Estimated by a model fitted to DFT

ML-r2SCAN+rVV10 gives I41/amd Sn(110) on Cmcm HfSi2(010) an interfacial work of separation of 2.21 J/m².
ML-r2SCAN+rVV10 predicts that Zr2InN(0001) grown on YGa2(10-11) has an interfacial work of separation of 3.04 J/m².
ML-r2SCAN+rVV10 predicts that Gd2BiO2(001) grown on AgAlSe2(101) (remark: this method failed a lab check: work of separation) has an interfacial work of separation of 1.91 J/m².
ML-r2SCAN+rVV10 predicts that Rh(111) grown on IrGe4(0001) has an interfacial work of separation of 3.72 J/m².
ML-r2SCAN+rVV10 predicts that VIr3(111) grown on YMg(100) has an interfacial work of separation of 3.82 J/m².
ML-r2SCAN+rVV10 predicts that P63/mmc Mo2GaC(10-10) on Pm-3m VIr3(100) has an interfacial work of separation of 3.72 J/m².
ML-r2SCAN+rVV10 gives bcc W(111) grown on SnSb2Te4(0001) (remark: this method failed a lab check: work of separation) an interfacial work of separation of 2.21 J/m².
ML-r2SCAN+rVV10 predicts that CuSe2(010) grown on MgSb2O6(001) (remark: this method failed a lab check: work of separation) has an interfacial work of separation of 0.54 J/m².
ML-r2SCAN+rVV10 gives YH2(111) grown on Ar(111) (remark: this method failed a lab check: work of separation) an interfacial work of separation of 0.21 J/m².
ML-r2SCAN+rVV10 predicts that CuAu(001) grown on Cu(110) has an interfacial work of separation of 3.69 J/m².
ML-r2SCAN+rVV10 predicts that MoB2(10-14) grown on LaB6(111) has an interfacial work of separation of 2.32 J/m².
ML-r2SCAN+rVV10 gives ZnCN2(110) grown on AlWO4(20-1) an interfacial work of separation of 1.02 J/m².
ML-r2SCAN+rVV10 predicts that NbPd3(101) grown on Ni2Si(100) has an interfacial work of separation of 4.84 J/m².
ML-r2SCAN+rVV10 predicts that ThSiO4(100) grown on SnS2(0001) has an interfacial work of separation of 0.4 J/m².
ML-r2SCAN+rVV10 predicts that V8N(110) grown on UO3(100) (remark: this method failed a lab check: work of separation) has an interfacial work of separation of 3.73 J/m².
ML-r2SCAN+rVV10 gives BaO2H2(001) grown on AgAlS2(101) an interfacial work of separation of 0.77 J/m².
ML-r2SCAN+rVV10 predicts that K2PdCl4(100) grown on Sm2O2S(0001) has an interfacial work of separation of 0.23 J/m².
ML-r2SCAN+rVV10 predicts that Ti5Si3(0001) grown on TbMg(100) has an interfacial work of separation of 2.71 J/m².
ML-r2SCAN+rVV10 gives R-3m PdCoO2(01-15) on P63/mcm Y5Ge3(0001) an interfacial work of separation of 4.04 J/m².
ML-r2SCAN+rVV10 predicts that P-6m2 LiPd(10-10) on Pnnm PtGe2(010) has an interfacial work of separation of 2.74 J/m².
ML-r2SCAN+rVV10 gives LaCuO2(01-12) grown on SnS2(0001) an interfacial work of separation of 0.58 J/m².
ML-r2SCAN+rVV10 predicts that V(110) on Si-ended Mo3Si(110) (A15 structure) (remark: this method has passed no lab check, and failed one on pairs that react) has an interfacial work of separation of 4.77 J/m².
ML-r2SCAN+rVV10 predicts that Ti2InN(0001) grown on Nb4N5(100) has an interfacial work of separation of 4.25 J/m².
ML-r2SCAN+rVV10 gives YIr2(110) grown on Sn(101) an interfacial work of separation of 3.28 J/m².
ML-r2SCAN+rVV10 gives Ir4Si5(001) grown on TiAl(110) an interfacial work of separation of 3.5 J/m².
ML-r2SCAN+rVV10 predicts that Co2Al9(001) grown on Ba3TiS5(001) (remark: this method failed a lab check: work of separation) has an interfacial work of separation of 1.03 J/m².
ML-r2SCAN+rVV10 predicts that PrHg(110) grown on KPrO2(10-14) (remark: this method failed a lab check: work of separation) has an interfacial work of separation of 0.71 J/m².
ML-r2SCAN+rVV10 gives R-3m KErS2(10-14) on P63/mmc SrAgP(0001) an interfacial work of separation of 0.9 J/m².
ML-r2SCAN+rVV10 gives P-6m2 ZrTe(10-10) on Pbam Ru5Si3(110) an interfacial work of separation of 1.96 J/m².
ML-r2SCAN+rVV10 gives the CoAl(110)/TiAl-terminated Ti3AlN(001) interface (remark: this method has passed no lab check, and failed one on pairs that react) an interfacial work of separation of 3.47 J/m².
ML-r2SCAN+rVV10 predicts that Rh(110) grown on TaP(001) has an interfacial work of separation of 5.43 J/m².
ML-r2SCAN+rVV10 predicts that P63/mmc Ho(0001) on Fm-3m Al(110) has an interfacial work of separation of 2.79 J/m².